ML-r2SCAN meta-GGA gives orthorhombic NbY2PrNaKO8 in Pmm2, orthorhombic an effective mass (holes) of 2.75 m_0. ML-HSE06 with spin-orbit coupling where it matters, averaged at 300 K predicts that RbH in Fm-3m has an average effective mass of holes with the HSE06 hybrid functional of 1.00 m_0. ML-r2SCAN+rVV10, averaged at 300 K predicts that orthorhombic CdSrGeSe4 in Ama2, orthorhombic has a mean hole effective mass mh* of 0.92 m_0. ML-r2SCAN+U+rVV10 gives rhombohedral NH6AsP2O6 in R3m, rhombohedral an effective mass (holes) of 3.8 m_0. ML-r2SCAN+rVV10 predicts that tetragonal ReAgO2F4 in P-421m, tetragonal has an effective mass (holes) of 12.5 m_0. ML-r2SCAN+rVV10 gives orthorhombic YKFr2Br6 in P212121, orthorhombic an effective mass (holes) of 6.6 m_0. ML-r2SCAN meta-GGA predicts that monoclinic C3H9N3O3 in C2/m, monoclinic has an effective mass (holes) of 4.8 m_0. ML-r2SCAN meta-GGA gives Ca4Mg8Se3S9 in Imm2 an effective mass (holes) of 1.10 m_0. ML-r2SCAN+rVV10 predicts that Sr4Sb2SiSe11 in Cmc21 has an effective mass (holes) of 1.52 m_0. ML-r2SCAN meta-GGA gives Tl3ScCl6 in Fmm2 an effective mass (holes) of 1.22 m_0. ML-r2SCAN meta-GGA gives rhombohedral MgB2N2 in R-3m, rhombohedral an effective mass (holes) of 0.51 m_0. ML-r2SCAN+U+rVV10 predicts that Ti2IF2Cl in Pmn21 has an effective mass (holes) of 11.8 m_0. ML-r2SCAN+rVV10 predicts that orthorhombic KGa2(PO4)2F·4H2O in Pba2, orthorhombic has an effective mass (holes) of 13.6 m_0. ML-r2SCAN meta-GGA gives La3Gd3VO19 in Pc an effective mass (holes) of 7.3 m_0. ML-r2SCAN+rVV10 gives orthorhombic AlSr3P3 in Pnma, orthorhombic an effective mass (holes) of 1.00 m_0. ML-r2SCAN+rVV10 gives orthorhombic BiLi4Cs2Sb in Pmm2, orthorhombic an effective mass (holes) of 0.46 m_0.